Surrogate-model predictions

When Na replacing an In atom paired with substitutional O on the P sublattice in zinc-blende InP is calculated with estimated HSE06 (remark: shallow levels aren't counted), the thermodynamic 0/-1 level above the valence band is 0.13 eV.

We ran surrogate HSE06 on the Ca interstitial in charge state +2 in ZrSiO4 (space group I41/amd) (zircon-type) and found that its migration enthalpy is 0.25 eV.

We ran ML-estimated HSE06 on a nearest-neighbor pair of an extra, interstitial Be atom and Zr on the Hf site in hafnon (HfSiO4) (remark: shallow levels aren't counted) and found that its depth of the -1/-2 level below the CBM is 0.3 eV.

When As on N's site next to Mn on Al's site in w-AlN is calculated with ML-HSE06, the complex binding energy, As_N(+1) + Mn_Al(+1) → As_N–Mn_Al(+2) is 1.31 eV.

We ran estimated HSE06 on the W-on-Ge substitution in the first coordination shell of the Sr_Ge substitutional defect in rutile GeO2 (remark: shallow levels aren't counted) and found that its location of ε(+2/+1) above the valence band edge is 0.39 eV.

We ran ML-estimated HSE06 on P substituting O and migrating via a O vacancy in the +3 charge state in Y2O3 (space group Ia-3) (bixbyite) and found that its migration barrier is 1.87 eV.

We ran ML-predicted HSE06 on a nearest-neighbor pair of a Co_i interstitial and S substituting for O in anatase TiO2 and found that its reaction energy gain for S_O(+6) + Co_i(+2) → S_O–Co_i(+8) is -1.33 eV.

When substitutional silicon on the oxygen sublattice next to an Y_Zr substitution in monoclinic ZrO2 (space group P21/c) is calculated with ML-estimated HSE06 (remark: shallow levels aren't counted), the +5/+3 thermodynamic level below the CBM is 2.71 eV.

When a nearest-neighbor pair of molybdenum replacing a gallium atom and aluminum substituting for gallium in wurtzite GaN is calculated with surrogate HSE06, the binding energy of the pair in charge state +2 is -0.05 eV.

When K on C's site next to Te on C's site in diamond is calculated with estimated HSE06, the stabilization energy of the pair in K_C(-2) + Te_C(+2) → K_C–Te_C(0) is 5.86 eV.

When a nearest-neighbor pair of a tin atom occupying a zinc site and a calcium atom occupying a zinc site in zinc-blende ZnSe is calculated with surrogate HSE06 (remark: shallow levels aren't counted), the transition level above valence band (+2/0) is 1.61 eV.

We ran ML-estimated HSE06 on Ba on Mg's site next to Ga on Mg's site in MgO (space group Fm-3m) (remark: shallow levels aren't counted) and found that its transition level above valence band (+1/-1) is 5.65 eV.